ML-r2SCAN gives ZnGeS3 in I41/amd an αV/3 at room temperature of 10.2 10⁻⁶/K.
ML-r2SCAN+rVV10 gives a-HfAlZrOx (Hf:Al:Zr = 51:29:20) (remark: a learned potential made the glass) a ΔEf of -3.58 eV atom⁻¹.
ML-r2SCAN+rVV10 with HSE06 band edges gives V(Te) in ordered CdTe0.2Se0.8 in P3m1 (remark: further charges may be stable) a charge-state transition level (-/0) referenced to the VBM of 0.92 eV.
ML-r2SCAN+rVV10 gives Lu2Br3F3 in P-3m1 an effective hole mass of 1.39 mₑ.